# Neural-network predictions for real and hypothetical materials (not first-principles results)

[ML-r2SCAN] HfVNb (#139): plasma frequency = 3.37 eV
[ML-r2SCAN] Pd host with V solute at T = 800 K: free energy of segregation to grain boundaries = -0.07 eV
[ML-r²SCAN+rVV10] bilayer MnAs2F12 (remark: this method failed a lab check): work of separation = 0.243 J/m²
[ML-r2SCAN] face-centered cubic Au, Hf at infinite dilution: heat of solution from its element = -1.80 eV
[ML-r2SCAN] Cs4TeO5 (P42/mnm), (100) surface: surface energy = 0.27 J/m2
[ML-r2SCAN] Al2LaSn4 (#166): plasma frequency = 4.96 eV
[ML-r²SCAN+rVV10] amorphous Pb72Sn20C8 oxide (remark: a learned potential made the glass): density = 7.60 g/cm³
[ML-r²SCAN and HSE06] Nd2MnCuO6 (#11): electronic permittivity = 5.74
[ML-BEEF-vdW] YHf3Rh4 (#166): formation energy = -0.83 eV/atom
[ML-r2SCAN] In2B (#10): formation energy = 0.04 eV/atom
[ML-r2SCAN] ZrPd2Zn2 (#12): plasma frequency = 4.28 eV
[ML-r²SCAN+rVV10] amorphous As37Sb37Te26 (remark: a learned potential made the glass): Young's modulus = 26.9 GPa